Properties predicted by machine learning for known or invented materials:

## In<sub>5</sub>GaSe<sub>3</sub> in P6<sub>3</sub>/mcm, indium hopping between interstitial positions, path: the easiest
ML-r2SCAN+rVV10 on a learned potential's paths results
diffusion energy barrier: 0.22 eV

## ScHfV<sub>2</sub>O<sub>6</sub> in P1
ML-r2SCAN+U results
effective mass (holes): 11.8 mₑ

## La<sub>2</sub>Hf<sub>4</sub>Ti<sub>2</sub>N in P2<sub>1</sub>2<sub>1</sub>2, (110)-oriented surface
ML-DFT-r2SCAN results
vacuum work function: 3.14 eV

## K<sub>6</sub>Cu<sub>4</sub>AgRhF<sub>18</sub> in P4/nmm
ML-DFT-r2SCAN results
predicted band-gap energy: 0.29 eV

## Nb<sub>2</sub>Ru<sub>5</sub>AlB<sub>2</sub> in P4/mbm, ruthenium hopping between interstitial positions, path: the easiest
ML-r2SCAN on a learned potential's paths results
diffusion energy barrier: 0.41 eV

## Pa-3 PdAs2(110) on Pm-3m KZnF3(110)
ML-r2SCAN+rVV10 with HSE06 band edges results
remark: this method failed a lab check
n-type SBH: 2.42 eV

## Si<sub>0.59375</sub>Ge<sub>0.28125</sub>Sn<sub>0.125</sub>/Ge heterostructure on a (110) Si<sub>0.625</sub>Ge<sub>0.375</sub> substrate
ML-HSE06+SOC results
remark: this method failed a lab check
electron barrier from Si<sub>0.59375</sub>Ge<sub>0.28125</sub>Sn<sub>0.125</sub> into Ge: 0.29 eV

## Hf<sub>4</sub>IrAs in P4/mcc, (101)-oriented surface
ML-DFT-PBEsol results
γ<sub>surf</sub>: 1.93 J m⁻²

## Ca<sub>12</sub>SiSn<sub>3</sub>O<sub>4</sub> in Pm-3m, yttrium at the calcium position, in the growth that favours it most
ML-r2SCAN with HSE06 band edges results
remark: further charges may be stable
defect formation energy at mid-gap: 0.19 eV

## Ti<sub>0.86</sub>Al<sub>0.14</sub>O<sub>1.93</sub> glass
ML-r2SCAN with HSE06's shift results
remark: a learned potential made the glass; this method failed a lab check
predicted Tauc gap: 4.03 eV

## Zr<sub>3</sub>SiN<sub>2</sub> in P6<sub>3</sub>/mmc, (20-23)-oriented surface
ML-RPBE results
oxygen adsorption energy calculated with the RPBE functional: -2.27 eV

## rhombohedral MoS<sub>2</sub> (0001) grown on tetragonal BaO<sub>2</sub> (001)
ML-r2SCAN+rVV10 results
remark: this method failed a lab check
work of separation: 0.37 J m⁻²